All results below come from a machine-learned surrogate that estimates what the named method would give; none is a calculation or measurement. Some random noise has been added.

Modelling the Bi-on-Ge substitution placed at the Y3Si5 (AlB2 type with ordered vacancies)-on-Ge(001) interface (remark: an idealized interface) with ML-predicted r2SCAN, one finds that the segregation energy (dopant energy at the best interface site minus that inside the semiconductor) is -1.68 eV.
System: the Ti(0001)/TeO2(101) (paratellurite structure) interface after the addition of O at a coverage of 0.33 ML (remark: this method failed a lab check: a work of adhesion's change between two substrates); functional: ML-predicted r2SCAN+rVV10; interfacial work of separation (both surfaces relaxed, impurity retained by the one that binds it more strongly): 5.45 J/m2.
Turning to the H interstitial at the interface of Si(110) with an overlayer of Ti2AlN (MAX phase) (remark: an idealized interface), the ML-predicted r2SCAN interfacial segregation energy amounts to -2.04 eV.
Here the work of separation after relaxation for a film of Au(111) on RuO2(101) (rutile structure) with an amount of C equivalent to 1/2 ML at the interface (remark: this method has passed no lab check, and failed one on pairs that react) is given by ML-predicted r2SCAN+rVV10 as 0.52 J/m2.
The interfacial segregation energy (energy at the preferred interface site, taking the semiconductor interior as zero) obtained with ML-predicted r2SCAN for amorphous Al0.6Nd0.4O1.5 on Si(001) with the Li interstitial at the interface (remark: an idealized interface; a learned potential made the glass) is about -1.68 eV.
